Output of a DFT surrogate for real and hypothetical materials (not simulated directly).

ML-r2SCAN+U+rVV10 predicts that the (101) surface of Co3SiO4 [I-42m] has an E_vac − E_VBM of 5.16 eV.